Properties predicted by machine learning.

ML-r2SCAN+rVV10 with HSE06 band edges gives P21/m MoTe2(001) on P63mc CdSe(10-10) (remark: this method failed a lab check) a Φ_Bn of 0.33 eV.

ML-r2SCAN with HSE06's shift gives amorphous Si75Mg20La5 oxynitride with 53% N (remark: a learned potential made the glass; this method failed a lab check) an estimated Tauc gap of 5.07 eV.

ML-r2SCAN+U+rVV10 predicts that FeMo2F12 (P-1) (remark: without LO-TO splitting) has a highest optical phonon frequency at Γ of 727 1/cm.

ML-r2SCAN predicts that ordered KNa0.5Li0.5O (Ibam) has an effective mass of holes of 5.0 m0.

ML-r2SCAN predicts that SrAuZnGe2 (I-4m2) has a bulk modulus B of 74 GPa.

ML-r2SCAN+rVV10 gives B27-TiB(210) on a cubic ZnSe(110) substrate (remark: this method failed a lab check) an interfacial work of separation of 1.62 J/m².

ML-r2SCAN+rVV10 with HSE06 band edges gives TiSi2(010) (Fddd)/orthorhombic KAs(001) (remark: this method failed a lab check) a Φ_Bn of 0.88 eV.

ML-r2SCAN+rVV10 predicts that C30H40Al2O2S4 (P-1) has an effective mass of holes of 7.4 m0.

ML-r2SCAN with HSE06 band edges gives antisite sodium on the fluorine sublattice in NaPdAuF7 (Immm) (remark: further charges may be stable) a transition level ε(0/1−) measured from the VBM of 2.14 eV.

ML-r2SCAN predicts that ordered CaZn0.5Hg0.5F4 (Cmmm) has an effective mass of holes of 4.0 m0.

ML-LDA predicts that a (01-12)-oriented Ca2Mg2Nb2NiC4 surface (R-3m) has a work function φ of 3.38 eV.

ML-r2SCAN predicts that a (100)-oriented Sr5Sn4 surface (C2/m) has a work function φ of 2.59 eV.